Machine-learning estimates, not calculations

ML-estimated r²SCAN+rVV10 gives R-3 TiNb3O6(10-11) on R-3m CuInO2(11-20) a work of interfacial separation of 1.3 J m⁻².
ML-estimated r²SCAN+rVV10 predicts that a hexagonal TiSe(10-10)/orthorhombic K₂S₃(010) junction (remark: this method failed a lab check: work of separation) has a work of interfacial separation of 1.1 J m⁻².
ML-estimated r²SCAN+rVV10 predicts that P-6m2 NbN(10-10) on Fm-3m Co2MnGe(111) has a work of interfacial separation of 3 J m⁻².
ML-estimated r²SCAN+rVV10 predicts that a L12 Ni₃Si(110)/hexagonal PtSn(10-10) junction has a work of interfacial separation of 2.9 J m⁻².